Estimates for ideal, clean interfaces

| formula | functional | remark | work per unit area to separate the interface into two free surfaces [J/m2] |
|---|---|---|---|
| bcc Nb (110) with a cubic Ca (110) overlayer | ML-estimated r2SCAN+rVV10 | - | 1.75 |
| NaTl-type LiGa (100) with a hexagonal Dy (0001) overlayer | ML-estimated r2SCAN+rVV10 | - | 2.14 |
| cubic LaMg (110) with a hexagonal Ti (0001) overlayer | ML-estimated r2SCAN+rVV10 | - | 2.6 |
| tetragonal ZnSnP₂ (110) with an orthorhombic PtO₂ (100) overlayer | ML-estimated r2SCAN+rVV10 | - | 2.71 |
| orthorhombic TiSi (110) with a cementite-type Cr₃C (010) overlayer | ML-estimated r2SCAN+rVV10 | - | 4.97 |
| tetragonal Ta₂Ni (101) with a cubic LaSn₃ (110) overlayer | ML-estimated r2SCAN+rVV10 | - | 3.16 |
| tetragonal Sn (101) with a tetragonal Nb₅Se₄ (100) overlayer | ML-estimated r2SCAN+rVV10 | - | 0.43 |
| monoclinic Ba₃As₁₄ (010) with a tetragonal BaTiO₃ (110) overlayer | ML-estimated r2SCAN+rVV10 | - | 0.7 |
| tetragonal Mo₅Si₃ (101) with a cubic ScS (100) overlayer | ML-estimated r2SCAN+rVV10 | - | 2.05 |
| fcc Ag (100) with a tetragonal TiAl (110) overlayer | ML-estimated r2SCAN+rVV10 | - | 2.93 |
| rhombohedral BiFeO₃ (11-20) with a cubic YPd₃ (110) overlayer | ML-estimated r2SCAN+rVV10 | this method failed a lab check: work of separation | 3.17 |
| body-centered tetragonal In (110) with a hexagonal Co (0001) overlayer | ML-estimated r2SCAN+rVV10 | - | 2.24 |
| monoclinic TaON (100) with a rhombohedral MgPdF₆ (01-12) overlayer | ML-estimated r2SCAN+rVV10 | - | 1.4 |
| F-43m AlP(110) on P21/c LaTaO4(100) | ML-estimated r2SCAN+rVV10 | - | 1.35 |
| tetragonal AgInSe₂ (101) with a tetragonal Ti₅Te₄ (110) overlayer | ML-estimated r2SCAN+rVV10 | this method failed a lab check: work of separation | 0.64 |
| P63/mmc MnAs(10-10) on Pnma IrGe(001) | ML-estimated r2SCAN+rVV10 | - | 2.62 |